ML-r2SCAN+rVV10 with HSE06 band edges gives orthorhombic Al2TiO5(010) on tetragonal SnO2(101) an E_v(film) - E_v(substrate) of -0.08 eV.
ML-HSE06 with spin–orbit coupling predicts that the GaAs1−xSbx (x = 0.6875)/In0.625Al0.25Ga0.125As heterojunction on In0.8125Ga0.1875P(110) (remark: this method failed a lab check) has an E_c(second layer) - E_c(first layer) of -0.36 eV.
ML-r2SCAN+rVV10 gives the tetragonal TiAl(101)/tetragonal Mo5Si3(100) interface (remark: this method failed a lab check) a work of separation per unit area of 3.83 J m⁻².
ML-HSE06 with spin-orbit coupling where it matters, over all directions predicts that Zn3In3Sb2PSe3 in Cm (carriers: electrons) has an average electron effective mass of 0.094 m_0.
ML-HSE06 predicts that Ni6SiO8 in Fm-3m (remark: without LO-TO splitting) has a maximum zone-center phonon frequency (no LO-TO splitting) of 700 cm⁻¹.
ML-HSE06 with spin–orbit coupling gives the ZnxCd1−xSe (x = 0.1875)/Zn0.375Cd0.125Mg0.5Se heterojunction on Zn0.375Cd0.625Se(001) (remark: this method failed a lab check) an E_v(first layer) - E_v(second layer) of 0.38 eV.
ML-r2SCAN predicts that paired Ba-on-Pt and Pt-on-Ba antisites in Ba5Pt2Se9 in P321 (charge: 0) has a defect formation energy E_form of a closely spaced antisite pair of 3.50 eV.
an ML model of a dielectric-dependent hybrid with spin–orbit coupling gives the β-(InxGa1−x)2O3 (x = 0.125)/β-(AlxGa1−x)2O3 (x = 0.625) heterojunction on β-In0.25Ga1.75O3(010) (remark: this method failed a lab check) an E_c(second layer) - E_c(first layer) of 1.40 eV.
ML-r2SCAN gives Ag3Au12Al in P4/mmm a compression modulus of 143 GPa.
ML-r2SCAN gives BaGe2O5 (barium digermanate) in Cmce an orientation-averaged linear expansion coefficient α(300 K) of 10.3 ×10⁻⁶ K⁻¹.
ML-r2SCAN and HSE06 predicts that Nd14Cd2SnHg7O32 in C2/m has a static dielectric constant of 13.3.
ML-r2SCAN+rVV10 predicts that the 1T-PtTe2(0001)/rhombohedral TlBiTe2(10-14) interface (remark: this method failed a lab check) has a work of separation per unit area of 0.41 J m⁻².
ML-r2SCAN predicts that Dy3Al2Fe3CoSn3 in P-62m (remark: 4f levels left out) has an estimated bandgap energy of 0.00 eV.
ML-r2SCAN+rVV10 gives Ni5Se2S3 in Pm a ΔH_f of -0.38 eV/atom.
ML-r2SCAN gives ErSb(BO3)2 in R-3 (remark: 4f levels left out) an estimated bandgap energy of 3.84 eV.
ML-r2SCAN predicts that CdPt4Mn3 in I4/mmm has a rigidity modulus of 78 GPa.
ML-HSE06 predicts that NiSe2 (nickel diselenide) in P63mc has an estimated bandgap energy of 0.00 eV.
ML-r2SCAN+rVV10 gives the Y2MnBBi(101) surface in Cmmm a work function Φ of 3.53 eV.
ML-r2SCAN predicts that the a-SiO2/a-HfO2 interface with Y–In oxide interlayer (cation ratio 75:25) (remark: a learned potential made the glass; this method failed a lab check; the HfO2 is largely crystalline) has a shift in threshold voltage of -0.330 V.
ML-r2SCAN+rVV10 gives Sc5W in P-6m2 a ΔH_f of 0.09 eV/atom.
ML-r2SCAN gives the Y2AuAl(100) surface in P4/mmm a work function Φ of 3.82 eV.
an ML model of the study of adsorption in HSE06+D4 (starting from r2SCAN's structures) gives the Y4Mg3Sc2Pt15(0001) surface in P-62m a ΔE_ads(CO) at the HSE06-D4 level of -1.88 eV.
ML-r2SCAN gives the (01-12) surface of Sr3Ta2O8 in R-3m an ionization energy of 5.94 eV.
ML-r2SCAN predicts that the WAg3/a-Al2O3 interface (remark: a learned potential made the glass) has an ideal work of separation with unrelaxed surfaces of 0.63 J m⁻².